P-4m2 Si3Ge(110) [diamond structure (100)] on Fm-3m PbSe(100) / ML-r2SCAN+rVV10 with HSE06 band edges / VBO (film relative to the substrate) -0.02 eV
ThScAl (P4mm) / ML-r²SCAN / ΔHf -0.26 eV per atom
Mo₄C₃ (Cmmm) / ML-r²SCAN / resistivity ρ at 300 K 44.7 micro-ohm cm
Rh2InAs (P21) / ML-r2SCAN+rVV10 / ΔHf -0.46 eV per atom
Cr₂Fe₃Si (C2) / ML-r²SCAN (remark: without LO-TO splitting) / top zone-centre optical mode 383 cm^-1
non-crystalline Ba₀.₁₄Se₀.₆₈S₀.₁₈ / ML-r2SCAN+rVV10 (remark: a learned potential made the glass) / mass density ρm 4.28 g/cm^3
interface of Sr₀.₅Ca₀.₅SnO₃ with LaAl₀.₇₅Y₀.₂₅O₃ on a (001) BaSn₀.₅Ti₀.₅O₃ substrate / an ML model of a dielectric-dependent hybrid + SOC (remark: this method failed a lab check) / VBO (first layer relative to the second layer) -0.74 eV
ZnF₂(100) (P4₂/mnm)/Cu₂SiS₃(010) (Cc) heterostructure / ML-r2SCAN+rVV10 with HSE06 band edges / VBO (film relative to the substrate) -4.35 eV
interface of AlAs with In₀.₃₁₂₅Al₀.₆₈₇₅As₀.₆₈₇₅P₀.₃₁₂₅ on a (001) Zn₀.₆₂₅Cd₀.₃₇₅Se substrate / ML-HSE06 + SOC (remark: this method failed a lab check) / CBO (second layer relative to the first layer) 0.13 eV
Sc4Ti2Si5 (Cm) / ML-r²SCAN / bulk modulus B0 112 GPa
(211)-oriented VFeSi surface (Ima2) / ML-RPBE / E_ads(H) from RPBE -0.78 eV
CaZr₃Cu₁₂Sb₂Se₁₆ (P1) / ML-r2SCAN+rVV10 / bulk modulus B0 45.7 GPa
SrAgGe (Imm2) / ML-r²SCAN / average linear thermal expansivity at T = 300 K 17.4 ppm/°C
(001)-oriented Zn₃BaS₄ surface (I4̄2m), from the bulk band edges / ML-r²SCAN / VBM depth below vacuum 5.24 eV
Ag2HgSnSe3Te (Cm), neutral Ag vacancy, Ag-rich / ML-r2SCAN+rVV10 / formation energy 0.36 eV
Pt3Sn(111) on Ga2O3(11−20) (corundum structure) / ML-r2SCAN+rVV10 with HSE06 band edges / n-type barrier height 1.04 eV
(010)-oriented In₇ZrSe₂₀ surface (Cm) / ML-r2SCAN+rVV10 / surface energy γ 0.34 J/m^2
monolayer WS₂ on a CoSi₂(111) electrode / ML-r2SCAN+rVV10 / rigid work of separation 0.36 J/m^2
tungsten disulfide (P6₃/mmc), Cu dopant on a S site / ML-HSE (remark: further charges may be stable) / transition level ε(0/1-) measured from the VBM 0.78 eV
Li₆Y₂Ag₉BiTe₁₈ (Pmm2) / ML-r²SCAN / average linear thermal expansivity at T = 300 K 17.3 ppm/°C
AgHgVO₄ (Fdd2) / ML-HSE / predicted Eg 2.55 eV
Zr(0001) on a KCl(001) (rock salt structure) substrate / ML-r2SCAN+rVV10 with HSE06 band edges / n-type barrier height 1.55 eV
β-In0.5Ga1.5O3/β-In0.25Ga1.75O3 on β-Ga2O3(001) / an ML model of a dielectric-dependent hybrid + SOC (remark: this method failed a lab check) / VBO (first layer relative to the second layer) 0.11 eV
monolayer MoS₂/amorphous B₀.₉Nb₀.₁O₁.₆ interface / ML-r2SCAN with hybrid band edges (remark: a learned potential made the glass; this method failed a lab check) / CBO (insulator relative to the semiconductor) 2.12 eV
film of Cr₃Os on amorphous SiO₂ / ML-r²SCAN (remark: a learned potential made the glass) / unrelaxed work of adhesion 1.59 J/m^2
YTiF₇ (P2₁) / ML-r2SCAN0 / electronic part of the relative permittivity (εel) 2.19
film of YMo on amorphous HfO₂ / ML-r²SCAN (remark: a learned potential made the glass) / unrelaxed work of adhesion 3.34 J/m^2
hafnium triselenide (P2₁/m), S dopant on a Se site, in the growth that favours it most / ML-r2SCAN+rVV10 with HSE06 band edges (remark: further charges may be stable) / formation energy (EF = Eg/2) 0.06 eV
Si/amorphous Si₀.₈Sm₀.₂O₁.₉ interface / ML-r2SCAN with hybrid band edges (remark: a learned potential made the glass; this method failed a lab check; 4f levels left out) / CBO (insulator relative to the semiconductor) 2.54 eV
C₈H₁₈O₄S₄ (Pmma) / ML-DD-r2SCANH / predicted Eg 7.21 eV
MnIr₂SiS₆ (Imma) / ML-r2SCAN+rVV10 / ΔHf -0.67 eV per atom
CdSn(PO₄)₂ (C2/c), native Sn interstitial, in the growth that favours it most / ML-r2SCAN with HSE06 band edges (remark: further charges may be stable) / formation energy (EF = Eg/2) 1.22 eV